Compound	Space group	Functional	Result
SrCr₂As₂	#53	ML-r2SCAN	average linear thermal expansion coefficient at room temperature 15.0 10⁻⁶/K
LuMgZn₂	#225	ML-r2SCAN, quasi-harmonic to first order	r2SCAN-calculated average linear thermal expansivity at room temperature 16.5 10⁻⁶/K
ZnIn₂Bi	#123	ML-r2SCAN+rVV10	average linear thermal expansion coefficient at room temperature 23.8 10⁻⁶/K
CeHf₂N₄	#173	ML-r2SCAN	average linear thermal expansion coefficient at room temperature 7.4 10⁻⁶/K
Nb₃NiSi₂	#62	ML-r2SCAN	average linear thermal expansion coefficient at room temperature 6.8 10⁻⁶/K
CaPt	#63	ML-r2SCAN	average linear thermal expansion coefficient at room temperature 13.7 10⁻⁶/K
Cd8TeSe7	F-43m	ML-r2SCAN	average linear thermal expansion coefficient at room temperature 4.6 10⁻⁶/K
Pd₃Pt	#166	ML-r2SCAN	average linear thermal expansion coefficient at room temperature 11.2 10⁻⁶/K
Ta₂Ti₃Ge₄NO₁₆	#187	ML-r2SCAN, quasi-harmonic to first order	r2SCAN-calculated average linear thermal expansivity at room temperature 3.4 10⁻⁶/K
HgGa₂SiAs₄	#121	ML-r2SCAN+rVV10, quasi-harmonic to first order	r2SCAN-calculated average linear thermal expansivity at room temperature 6.5 10⁻⁶/K
purple plague	#225	ML-r2SCAN	average linear thermal expansion coefficient at room temperature 10.1 10⁻⁶/K
CrCoAs	#1	ML-r2SCAN, quasi-harmonic to first order	r2SCAN-calculated average linear thermal expansivity at room temperature 14.7 10⁻⁶/K